# A fitted model's guesses for possibly hypothetical materials (not calculations)

When Li₃Ag₄Ta₃ (P4/mmm) is calculated with ML-DFT-r2SCAN, the formation energy is 0.04 eV per atom.
We ran ML-r2SCAN+rVV10 on C12H15N3O4 (P1) and found that its formation energy is -0.27 eV per atom.
We ran ML-DFT-r2SCAN on KBiTi2O6 (R3) and found that its formation energy is -2.65 eV per atom.
We ran ML-DFT-r2SCAN on SnSF₂ (I-4) and found that its formation energy is -1.76 eV per atom.
When SrRuPdAs₂ (I4₁/amd) is calculated with ML-DFT-r2SCAN, the formation energy is -0.74 eV per atom.
When La₂Mo (C2/m) is calculated with ML-DFT-r2SCAN, the formation energy is 0.14 eV per atom.
We ran ML-DFT-r2SCAN on Zr₂B₂C (R-3m) and found that its formation energy is -1.00 eV per atom.
When La₂Ag₈Rh₂Au₇ (Cm) is calculated with ML-DFT-r2SCAN, the formation energy is -0.27 eV per atom.
We ran ML-DFT-r2SCAN on Ba₃Au₄Ga₂ (C2/m) and found that its formation energy is -0.72 eV per atom.
We ran ML-DFT-r2SCAN on CoRu₃Ga₄ (Im-3m) and found that its formation energy is -0.30 eV per atom.
We ran ML-DFT-r2SCAN on MnPd₂Au₉ (P4/mmm) and found that its formation energy is -0.12 eV per atom.
When BaAg₂SiS₄ (I-42m) is calculated with ML-r2SCAN+rVV10, the formation energy is -1.07 eV per atom.